# Approximate values from a learned model for known or invented materials (not simulated directly)

Q: What does ML-r2SCAN with HSE06 band edges give for ErS on top of Ge(100) (remark: this method failed a lab check; 4f levels left out)?
A: The Schottky barrier Φ<sub>n</sub> is 0.64 eV.

Task: estimate the ML-r2SCAN with HSE06 band edges result for Hf2Au on ZnO(000-1) (remark: this method failed a lab check).
Answer: Schottky barrier Φ<sub>n</sub> -0.11 eV

Task: estimate the ML-r2SCAN with HSE06 band edges result for VPd<sub>2</sub> on top of Si(110), with N segregated at the interface (remark: this method failed a lab check).
Answer: Schottky barrier Φ<sub>n</sub> 0.65 eV

Q: What does ML-r2SCAN with HSE06 band edges give for Au<sub>3</sub>Zn on top of Ge(100) (remark: this method failed a lab check)?
A: The Schottky barrier Φ<sub>n</sub> is 0.66 eV.

Q: What does ML-r2SCAN with HSE06 band edges give for LaRu2 on 4H-SiC(0001) (remark: this method failed a lab check)?
A: The Schottky barrier Φ<sub>n</sub> is 1.15 eV.

Q: What does ML-r2SCAN with HSE06 band edges give for ScIn3 on InAlP2(001) (remark: this method failed a lab check)?
A: The Schottky barrier Φ<sub>n</sub> is 0.79 eV.

Q: What does ML-r2SCAN with HSE06 band edges give for RuZn<sub>3</sub> on top of AlGaN<sub>2</sub>(0001) (remark: this method failed a lab check)?
A: The Schottky barrier Φ<sub>n</sub> is 1.87 eV.

Q: What does ML-r2SCAN with HSE06 band edges give for NbGa<sub>3</sub> on top of β-Ga<sub>2</sub>O<sub>3</sub>(100) (remark: this method failed a lab check)?
A: The Schottky barrier Φ<sub>n</sub> is 0.53 eV.

Q: What does ML-r2SCAN with HSE06 band edges give for Zr<sub>5</sub>Si<sub>3</sub> on top of Ge(110) (remark: this method failed a lab check)?
A: The Schottky barrier Φ<sub>n</sub> is 0.52 eV.

Q: What does ML-r2SCAN with HSE06 band edges give for RhSn2 on AlN(0001) (remark: this method failed a lab check)?
A: The Schottky barrier Φ<sub>n</sub> is 2.37 eV.

Q: What does ML-r2SCAN with HSE06 band edges give for TiCu on top of AlP(001) (remark: this method failed a lab check)?
A: The Schottky barrier Φ<sub>n</sub> is 0.50 eV.

Task: estimate the ML-r2SCAN with HSE06 band edges result for Pd<sub>5</sub>B<sub>2</sub> on top of CdTe(001) (remark: this method failed a lab check).
Answer: Schottky barrier Φ<sub>n</sub> 0.46 eV

Q: What does ML-r2SCAN with HSE06 band edges give for MgIn on c-BN(001) (remark: this method failed a lab check)?
A: The Schottky barrier Φ<sub>n</sub> is 3.03 eV.

Task: estimate the ML-r2SCAN with HSE06 band edges result for Hf2Ga3 on 3C-SiC(001) (remark: this method failed a lab check).
Answer: Schottky barrier Φ<sub>n</sub> 0.47 eV

Q: What does ML-r2SCAN with HSE06 band edges give for VIr on top of Si(100), with Al segregated at the interface (remark: this method failed a lab check)?
A: The Schottky barrier Φ<sub>n</sub> is 0.60 eV.

Task: estimate the ML-r2SCAN with HSE06 band edges result for ScIr on CdS(0001) (remark: this method failed a lab check).
Answer: Schottky barrier Φ<sub>n</sub> -0.21 eV